- Cd2ZnO3 in Imm2, no. 44, In_Cd defect: ML-DD-RSH-CAM (remark: further charges may be stable) (0/+) donor level below the conduction band 0.11 eV
- Na2MgSiS4 in I-4, Mg on Si's site: ML-HSE06 (remark: further charges may be stable) (0/+) donor level below the conduction band 3.75 eV
- CsAg3Se2 in C2/m, no. 12, Ba_Cs defect: ML-HSE06 (remark: further charges may be stable) (0/+) donor level below the conduction band 0.03 eV
- BaMgTe2 in Pnma, K on Ba's site: ML-r²SCAN+rVV10 with HSE06 band edges (remark: further charges may be stable) (0/+) donor level below the conduction band 1.92 eV
- Ru2Ge3 in Pbcn, no. 60, Sb_Ge defect: ML-HSE06 (remark: further charges may be stable) (0/+) donor level below the conduction band 0.00 eV
- TbVO4 (terbium vanadate) in C2/c, no. 15, Vac_O defect: ML-DD-RSH-CAM (remark: further charges may be stable; 4f levels left out) (0/+) donor level below the conduction band 1.38 eV
- ZnSnO3 in R-3, Te on O's site: ML-r²SCAN with HSE06 band edges (remark: further charges may be stable) (0/+) donor level below the conduction band 1.03 eV
- GaPO4 (gallium orthophosphate) in P3121, no. 152, Cl_O defect: ML-r²SCAN with HSE06 band edges (remark: further charges may be stable) (0/+) donor level below the conduction band 1.81 eV
- ScPSe3S in P-1, no. 2, Mn_Sc defect: ML-HSE06 (remark: further charges may be stable) (0/+) donor level below the conduction band 1.85 eV
- Ca2BiO2(AsO4) in Cmc21, no. 36, N_As defect: ML-HSE06 (remark: further charges may be stable) (0/+) donor level below the conduction band 3.38 eV
- Ta2O4(CO3) in P21/c, no. 14, N_O defect: ML-r²SCAN+rVV10 with HSE06 band edges (remark: further charges may be stable) (0/+) donor level below the conduction band 3.26 eV
- Zn2MgC6O6N6 in R-3, no. 148, O_N defect: ML-r²SCAN with HSE06 band edges (remark: further charges may be stable) (0/+) donor level below the conduction band 1.58 eV
- Cs2Ti2Al4Mo3O20 in P2, no. 3, O_i defect: ML-HSE06 (remark: further charges may be stable) (0/+) donor level below the conduction band 3.13 eV
- SrMn2As2 in I4/mmm, Mo on As's site: ML-r²SCAN with HSE06 band edges (remark: further charges may be stable) (0/+) donor level below the conduction band 0.76 eV
- ordered ZnSn0.5Si0.5N2 in Pmn21, no. 31, O_N defect: ML-r²SCAN with HSE06 band edges (remark: further charges may be stable) (0/+) donor level below the conduction band 0.01 eV
- Mg3HgRhAuS6 in Pm, Hg on Mg's site: ML-r²SCAN+rVV10 with HSE06 band edges (remark: further charges may be stable) (0/+) donor level below the conduction band 1.57 eV